Surrogate-model predictions

We ran ML-predicted r²SCAN+rVV10 on tetragonal TaMoN(001)/tetragonal Pd4Se(110) and found that its W_sep is 2.37 J/m^2.
We ran ML-predicted r²SCAN+rVV10 on β-Ta2N(10-10)/fcc Ag(100) and found that its W_sep is 2.41 J/m^2.
We ran ML-predicted r²SCAN+rVV10 on rhombohedral PdCoO2(01-15)/hexagonal CaAgAs(10-10) (remark: this method failed a lab check: work of separation) and found that its W_sep is 2.49 J/m^2.
When tetragonal Nb5Si3(110)/tetragonal CuGaTe2(110) is calculated with ML-predicted r²SCAN+rVV10 (remark: this method failed a lab check: work of separation), the W_sep is 2.33 J/m^2.
We ran ML-predicted r²SCAN+rVV10 on trigonal SrZn2As2(10-11)/orthorhombic Ba2ZnAs2(110) and found that its W_sep is 0.64 J/m^2.
We ran ML-predicted r²SCAN+rVV10 on P-4m2 HgCdTe2(001) [zincblende (100)] on Cmce KO(010) and found that its W_sep is 0.51 J/m^2.
We ran ML-predicted r²SCAN+rVV10 on Y(0001) on a FeSi-type RhSi(001) substrate (remark: this method has passed no lab check, and failed one on pairs that react) and found that its W_sep is 3.4 J/m^2.
When C15 HfMo2(110)/cubic Cu3NbS4(100) is calculated with ML-predicted r²SCAN+rVV10 (remark: this method failed a lab check: work of separation), the W_sep is 2.85 J/m^2.
When P63/mcm Hf5Si3(0001) on P63/mmc AuSn(0001) is calculated with ML-predicted r²SCAN+rVV10, the W_sep is 3.75 J/m^2.
We ran ML-predicted r²SCAN+rVV10 on A15 Nb3Te(100)/tetragonal AgIn5Se8(001) (remark: this method failed a lab check: work of separation) and found that its W_sep is 2.29 J/m^2.
When monoclinic BiScO3(010)/cubic GaAs(110) is calculated with ML-predicted r²SCAN+rVV10, the W_sep is 0.99 J/m^2.
We ran ML-predicted r²SCAN+rVV10 on hexagonal Hf3Al3C5(0001)/hexagonal Hf5Al3N(10-10) and found that its W_sep is 2.9 J/m^2.